Provenance: each value below was estimated by a machine-learned model emulating the named method, and none was calculated or measured. Some random noise has been added.

With exchange and correlation described by ML-estimated HSE06, the pair dissociation energy (energy needed to split the neutral pair into isolated neutral defects) for litharge-type SnO containing S at a site normally held by O and substitutional Cu on the Sn site as nearest neighbours is 1.1 eV.
For a system consisting of one Co atom in place of a host Zn atom with the Cd_Zn substitutional defect as its nearest neighbour in zinc-blende ZnS (remark: all defects neutral), the ML-estimated HSE06 binding energy is about 0.8 eV.
Property: defect-pair binding energy; system: the defect formed when a vacancy left by a missing O atom captures an interstitial W atom in GeO2 (P3121) (remark: all defects neutral); ML-estimated HSE06 value: about 2.1 eV.
Here the binding energy (cost of moving the two defects far apart, all species neutral) for As on the O sublattice in the first coordination shell of interstitial Fe in cuprite Cu2O is given by ML-estimated HSE06 as about 1.6 eV.
The predicted binding energy (drop in energy from two distant neutral defects to one neutral pair) for the 1NN complex of a single Nb interstitial with the Na_In substitutional defect in zinc-blende InP, using ML-estimated HSE06, is 2.6 eV.
ML-estimated HSE06 puts the pairing energy (isolated neutral defects minus neutral pair, positive if bound) for Bi at a site normally held by O immediately neighbouring N on the O sublattice in α-quartz SiO2 at about 1.7 eV.
Going by ML-estimated HSE06, the pairing energy (isolated neutral defects minus neutral pair, positive if bound) for the first-neighbour pair formed by an adsorbed B atom and the Ta adatom in monolayer MoSe2 should be 2.76 eV.
If ML-estimated HSE06 is used for a single Cd atom replacing Sc next to the V_O defect in Sc2O3, the resulting binding energy (energy released when two neutral defects form a neutral pair) is 4.04 eV.
The entry for the S_O substitutional defect immediately neighbouring interstitial Pd in GeO2 (P3121) records the ML-estimated HSE06 pair binding energy (energy of the isolated neutral defects minus that of the neutral pair) as 0.5 eV.
ML-estimated HSE06 predicts the defect-pair binding energy for the Mo vacancy and As substituting for Mo in adjacent positions in the bulk 2H-MoS2 lattice (remark: all defects neutral) to be 0.0 eV.
The table lists the ML-estimated HSE06 defect-pair binding energy for the 1NN complex of the Au_i defect with a single Ta interstitial in zinc-blende InP (remark: all defects neutral) as 1.1 eV.
System: N at a site normally held by S in the first coordination shell of a single Na atom replacing Mo in bulk 2H-MoS2 (remark: all defects neutral); functional: ML-estimated HSE06; defect-defect binding energy: 0.3 eV.
Within ML-estimated HSE06, the neutral binding energy (referenced to the two isolated neutral defects, positive if pairing is favoured) for a pair of adjacent defects in zinc-blende AlAs comprising Fe at an interstitial site and a single Si atom replacing As comes to 2.53 eV.
Entry for Pd on the Mo sublattice next to substitutional Bi on the S site in monolayer MoS2: ML-estimated HSE06 pair stabilization energy (energy saved by combining two neutral defects into a neutral complex) = 1.36 eV.
In this work, the binding energy for a single P atom replacing La as a nearest neighbour of one Nb atom in an interstitial position in rhombohedral LaAlO3 (remark: all defects neutral) at the ML-estimated HSE06 level is 5.7 eV.
Result for a single Hf atom replacing Ti next to a vacancy on the O sublattice in anatase TiO2, ML-estimated HSE06 level, binding energy (drop in energy from two distant neutral defects to one neutral pair): about -0.20 eV.
Q: What is the ML-estimated HSE06 pair dissociation energy (energy needed to split the neutral pair into isolated neutral defects) for a vacant As site adjacent to Ag occupying one B site in zinc-blende BAs? A: 3.57 eV.
